Estimates for ideal, clean interfaces

film of tetragonal Ta5Ge3(110) on tetragonal Mo5Ge3(110); ML-estimated r2SCAN+rVV10; interface separation energy 4.72 J m⁻²
film of hexagonal Na3As(0001) on trigonal MgAl2C2(0001); ML-estimated r2SCAN+rVV10; interface separation energy 0.56 J m⁻²
film of TaN(10-10) [P-6m2] on zircon-type HfSiO4(110); ML-estimated r2SCAN+rVV10 (remark: this method failed a lab check: work of separation); interface separation energy 1 J m⁻²
film of B2 LiTl(110) on D0a Cu3Al(100); ML-estimated r2SCAN+rVV10; interface separation energy 1.76 J m⁻²
film of cubic ZrC(100) on orthorhombic MoGe2(101); ML-estimated r2SCAN+rVV10; interface separation energy 2.36 J m⁻²
P6/mmm AlB2(10-11) on Pnma LaInO3(001); ML-estimated r2SCAN+rVV10 (remark: this method failed a lab check: work of separation); interface separation energy 2.23 J m⁻²
film of cubic C(111) on rhombohedral B(10-11); ML-estimated r2SCAN+rVV10; interface separation energy 5.36 J m⁻²
La(001) on B-ended MgB2(0001) (aluminium diboride structure); ML-estimated r2SCAN+rVV10 (remark: this method has passed no lab check, and failed one on pairs that react); work of interfacial separation per unit area 4.25 J m⁻²
film of hexagonal MgB2(10-11) on B32 LiGa(111); ML-estimated r2SCAN+rVV10; interface separation energy 1.41 J m⁻²
P6/mmm SrPd5(10-10) on Pm-3m TiRe(110); ML-estimated r2SCAN+rVV10; interface separation energy 4.59 J m⁻²
Mo(110) on a MoN(10−10) (δ-MoN type) substrate; ML-estimated r2SCAN+rVV10 (remark: this method has passed no lab check, and failed one on pairs that react); work of interfacial separation per unit area 4 J m⁻²
film of corundum-type Cr2O3(0001) on t-ZrO2(001); ML-estimated r2SCAN+rVV10; interface separation energy 1.16 J m⁻²
film of face-centered cubic Rh(110) on full-Heusler Co2FeAl(110); ML-estimated r2SCAN+rVV10; interface separation energy 4.31 J m⁻²
Ir(001) on a TiSi(210) (FeB type) substrate; ML-estimated r2SCAN+rVV10 (remark: this method has passed no lab check, and failed one on pairs that react); work of interfacial separation per unit area 5.17 J m⁻²
film of cubic C(100) on rhombohedral NaNO3(10-14); ML-estimated r2SCAN+rVV10; interface separation energy 0.39 J m⁻²
Pd(111) on a N-ended TaN(0001) (tungsten carbide structure) substrate; ML-estimated r2SCAN+rVV10 (remark: this method has passed no lab check, and failed one on pairs that react); work of interfacial separation per unit area 2.51 J m⁻²
film of tetragonal Pt3Ge(211) on hexagonal VB2(10-11); ML-estimated r2SCAN+rVV10; interface separation energy 3.04 J m⁻²
film of rhombohedral CaMgC2O6(10-14) on tetragonal CuBSe2(110); ML-estimated r2SCAN+rVV10; interface separation energy 0.4 J m⁻²
film of trigonal PtSe2(0001) on monoclinic ZrSe3(001); ML-estimated r2SCAN+rVV10 (remark: this method failed a lab check: work of separation); interface separation energy 0.31 J m⁻²
film of hexagonal Ti3Se4(10-10) on hexagonal Pm(0001); ML-estimated r2SCAN+rVV10; interface separation energy 1.94 J m⁻²
film of cubic LaPd3(110) on α-V3S(101); ML-estimated r2SCAN+rVV10; interface separation energy 3.26 J m⁻²
film of B1 MgO(100) on orthorhombic SrSnO3(010); ML-estimated r2SCAN+rVV10; interface separation energy 2.17 J m⁻²
film of Mn5Si3-type Ti5Si3(10-10) on CsCl-type ErMg(100); ML-estimated r2SCAN+rVV10; interface separation energy 2.92 J m⁻²
film of cubic ThN(100) on tetragonal BiOF(001); ML-estimated r2SCAN+rVV10 (remark: this method failed a lab check: work of separation); interface separation energy 1.8 J m⁻²